At the ML-r2SCAN+rVV10 with HSE06 band edges level, rhombohedral NaTmS2(0001)/cubic InP(110) (remark: 4f levels left out) shows a valence band offset ΔEv (positive if lower in InP) of 0.7 eV. At the ML-r2SCAN+rVV10 with HSE06 band edges level, R-3 CaSnO3(01-12) on F-43m GaP(110) shows a valence band offset ΔEv (positive if lower in GaP) of -2.9 eV. At the ML-r2SCAN+rVV10 with HSE06 band edges level, F-43m GaAs(110) on P-4m2 AlInAs2(100) [zincblende (110)] shows a valence band offset ΔEv (positive if lower in AlInAs2) of 0.2 eV. At the ML-r2SCAN+rVV10 with HSE06 band edges level, TiO2(101) [I41/amd]/orthorhombic Rb2ZnCl4(001) shows a valence band offset ΔEv (positive if lower in Rb2ZnCl4) of -0.2 eV. According to ML-r2SCAN+rVV10 with HSE06 band edges, tetragonal MgAs4(103)/monoclinic SrBi2O4(100) has a valence band offset ΔEv (positive if lower in SrBi2O4) of 1.7 eV. According to ML-r2SCAN+rVV10 with HSE06 band edges, monoclinic SrBi2O4(100)/rhombohedral BiFeO3(11-20) has a valence band offset ΔEv (positive if lower in BiFeO3) of 0.4 eV. According to ML-r2SCAN+rVV10 with HSE06 band edges, antiperovskite Sr3BiN(110)/NaI(110) [F-43m] has a valence band offset ΔEv (positive if lower in NaI) of 3.9 eV. According to ML-r2SCAN+rVV10 with HSE06 band edges, cubic Sc2O3(110)/HfO2(001) [Pbca] has a valence band offset ΔEv (positive if lower in HfO2) of 0.3 eV. According to ML-r2SCAN+rVV10 with HSE06 band edges, cubic Ar(100)/tetragonal Ga2Te5(101) has a valence band offset ΔEv (positive if lower in Ga2Te5) of -5.4 eV. At the ML-r2SCAN+rVV10 with HSE06 band edges level, rock-salt NaI(110)/rutile CoF2(100) shows a valence band offset ΔEv (positive if lower in CoF2) of 1.0 eV. At the ML-r2SCAN+rVV10 with HSE06 band edges level, cubic NaCl(100)/rhombohedral KLaTe2(10-14) shows a valence band offset ΔEv (positive if lower in KLaTe2) of -3.4 eV. According to ML-r2SCAN+rVV10 with HSE06 band edges, rhombohedral Y6WO12(10-11)/tetragonal Ba2HfS4(001) has a valence band offset ΔEv (positive if lower in Ba2HfS4) of -1.6 eV. At the ML-r2SCAN+rVV10 with HSE06 band edges level, cubic SrF2(110)/cubic TiCoSb(110) shows a valence band offset ΔEv (positive if lower in TiCoSb) of -6.2 eV. According to ML-r2SCAN+rVV10 with HSE06 band edges, zinc-blende AlSb(110)/trigonal La2O2Se(01-11) has a valence band offset ΔEv (positive if lower in La2O2Se) of 1.5 eV. According to ML-r2SCAN+rVV10 with HSE06 band edges, F-43m ZnTe(100) on F-43m InSb(110) has a valence band offset ΔEv (positive if lower in InSb) of -0.5 eV. At the ML-r2SCAN+rVV10 with HSE06 band edges level, tetragonal Ga2AsP(100) [zincblende (110)]/monoclinic La2Si2O7(011) shows a valence band offset ΔEv (positive if lower in La2Si2O7) of 2.6 eV. According to ML-r2SCAN+rVV10 with HSE06 band edges, rhombohedral KTbS2(10-14)/defect chalcopyrite ZnIn2Te4(100) (remark: 4f levels left out) has a valence band offset ΔEv (positive if lower in ZnIn2Te4) of 0.2 eV. According to ML-r2SCAN+rVV10 with HSE06 band edges, P42/mnm GeO2(100) on P2/c MgWO4(110) has a valence band offset ΔEv (positive if lower in MgWO4) of -0.1 eV. According to ML-r2SCAN+rVV10 with HSE06 band edges, Fm-3m NaF(100) on I-42d AgAlTe2(103) has a valence band offset ΔEv (positive if lower in AgAlTe2) of -3.9 eV. At the ML-r2SCAN+rVV10 with HSE06 band edges level, F-43m GaP(110) on C2/m As2Te3(001), fit 2 shows a valence band offset ΔEv (positive if lower in As2Te3) of -0.4 eV. At the ML-r2SCAN+rVV10 with HSE06 band edges level, cubic LiCl(100)/β-YSF(0001) shows a valence band offset ΔEv (positive if lower in YSF) of -1.3 eV. According to ML-r2SCAN+rVV10 with HSE06 band edges, hexagonal BeO(11-20)/chalcopyrite CuAlTe2(001) has a valence band offset ΔEv (positive if lower in CuAlTe2) of -2.4 eV. At the ML-r2SCAN+rVV10 with HSE06 band edges level, Ruddlesden-Popper Ca3Ti2O7(100)/cubic GeTe(100) shows a valence band offset ΔEv (positive if lower in GeTe) of -3.4 eV. At the ML-r2SCAN+rVV10 with HSE06 band edges level, eulytite-type Bi4Ge3O12(100)/orthorhombic GeSe(100) shows a valence band offset ΔEv (positive if lower in GeSe) of -2.7 eV. At the ML-r2SCAN+rVV10 with HSE06 band edges level, cubic NaBr(100)/orthorhombic FeP2(101) shows a valence band offset ΔEv (positive if lower in FeP2) of -2.1 eV. At the ML-r2SCAN+rVV10 with HSE06 band edges level, orthorhombic TlI(010)/antiperovskite Na3OCl(100) shows a valence band offset ΔEv (positive if lower in Na3OCl) of 0.7 eV. According to ML-r2SCAN+rVV10 with HSE06 band edges, loellingite FeAs2(001)/trigonal Si3N4(10-10), fit 2 has a valence band offset ΔEv (positive if lower in Si3N4) of 1.4 eV. At the ML-r2SCAN+rVV10 with HSE06 band edges level, rhombohedral LaAlO3(11-20)/hexagonal AlN(11-20) shows a valence band offset ΔEv (positive if lower in AlN) of -1.4 eV. According to ML-r2SCAN+rVV10 with HSE06 band edges, F-43m AlSb(110) on C2/c PrNbO4(010) (remark: 4f levels left out) has a valence band offset ΔEv (positive if lower in PrNbO4) of 4.0 eV. At the ML-r2SCAN+rVV10 with HSE06 band edges level, R-3c TeO3(01-12) on P-3m1 CaCd2P2(10-11) shows a valence band offset ΔEv (positive if lower in CaCd2P2) of -2.8 eV. According to ML-r2SCAN+rVV10 with HSE06 band edges, olivine-type Ca2GeO4(100)/orthorhombic antiperovskite Sr3SiO(100) has a valence band offset ΔEv (positive if lower in Sr3SiO) of -4.9 eV. According to ML-r2SCAN+rVV10 with HSE06 band edges, β-SiB3(110)/cubic Li3Sb(110) has a valence band offset ΔEv (positive if lower in Li3Sb) of -1.0 eV.